Calculated results with some random noise added

θ-Al2O3 in C2/m, F on O's site next to Hf on Al's site
functional: approximate hybrid DFT (HSE06)
binding energy (positive if they attract) (between neutral defects): 1.52 eV